Estimated by a model fitted to DFT

[surrogate r2SCAN+rVV10] C2/c Cu6Sn5(100) on Pm-3m YPt3(110): work of separation = 3.26 J/m²